Neural-network predictions for materials that may not exist:

We ran ML-r²SCAN on Ca₅GaMg₄ in P4/mmm and found that its reflectance (633 nm) is 61 %.

We ran ML-r²SCAN on Al₂Mn₁₃Rh₁₂V in P-6m2 and found that its reflectance (633 nm) is 57 %.

We ran ML-r²SCAN on Ba₂Hf₆IrZn in P4/nmm and found that its reflectance (633 nm) is 51 %.

We ran ML-r²SCAN on Co₃Cu₃Ni₃Rh in Pm and found that its reflectance (633 nm) is 69 %.

When AuCaPt₄ in Pmma is calculated with ML-r²SCAN, the reflectance (633 nm) is 63 %.

When Ag₇Ba₁₄Ga₃La₃ in R-3m is calculated with ML-r²SCAN, the reflectance (633 nm) is 52 %.

We ran ML-r²SCAN on B₄RhY in Pbam and found that its reflectance (633 nm) is 42 %.

We ran ML-r²SCAN on Au₂Sr₃ in R-3c and found that its reflectance (633 nm) is 70 %.

When In₂PdPt₂ in Immm is calculated with ML-r²SCAN, the reflectance (633 nm) is 58 %.

When B₂CoNi₄Pd in P-1 is calculated with ML-r²SCAN, the reflectance (633 nm) is 62 %.

When CuSi₃Sr₂ in Fmmm is calculated with ML-r²SCAN, the reflectance (633 nm) is 39 %.

We ran ML-r²SCAN on Mg3CoAl3Si2 in P-62m and found that its reflectance (633 nm) is 58 %.

When BeCuIn₂Te₄ in I-42m is calculated with ML-r2SCAN+rVV10, the reflectance (633 nm) is 27 %.

When Pt3Cd2As in Cmc21 is calculated with ML-r²SCAN, the reflectance (633 nm) is 55 %.

We ran ML-r²SCAN on Ba₂GaGe₃ in Pmm2 and found that its reflectance (633 nm) is 35 %.

When BaP₂Re₂ in I4/mmm is calculated with ML-r²SCAN, the reflectance (633 nm) is 38 %.

We ran ML-r2SCAN+rVV10 on Ca₃La₃O₈SrY₆ in P4/mmm and found that its reflectance (633 nm) is 55 %.

When Ge₃Y₂Zn in Fmmm is calculated with ML-r²SCAN, the reflectance (633 nm) is 59 %.

We ran ML-r²SCAN on C₁₀In₃Mg₂Y₁₃ in Cmmm and found that its reflectance (633 nm) is 44 %.

We ran ML-r²SCAN on BCaIr₂Y in P4/mmm and found that its reflectance (633 nm) is 45 %.

We ran ML-r²SCAN on Sc4AgAl3 in Pmmm and found that its reflectance (633 nm) is 57 %.

We ran ML-r²SCAN on Al₆Mg₂Zn in P-1 and found that its reflectance (633 nm) is 85 %.

When AlFe₄P₂Zn in P-3m1 is calculated with ML-r²SCAN, the reflectance (633 nm) is 50 %.

We ran ML-r²SCAN on NbSi₅Y₂Zr in Immm and found that its reflectance (633 nm) is 50 %.

We ran ML-r²SCAN on Sc8Ge3PS4 in R-3m and found that its reflectance (633 nm) is 42 %.

We ran ML-r²SCAN on Ag₁₈AuOs₂Y₃ in Pnma and found that its reflectance (633 nm) is 66 %.

We ran ML-r²SCAN on Ba₃Ge₁₆Pd₄ in I4/mmm and found that its reflectance (633 nm) is 55 %.

We ran ML-r²SCAN on B₅CuRh₄ in P4/mmm and found that its reflectance (633 nm) is 52 %.

When BiSc₂Te in R3m is calculated with ML-r2SCAN+rVV10, the reflectance (633 nm) is 42 %.

When Au₁₁TiZn₁₀ in Cmm2 is calculated with ML-r²SCAN, the reflectance (633 nm) is 71 %.

When Er2Sc2Sn2C in I4/mmm is calculated with ML-r²SCAN, the reflectance (633 nm) is 48 %.

We ran ML-r²SCAN on PdPt₃Sb₂Sc₃ in P-62m and found that its reflectance (633 nm) is 46 %.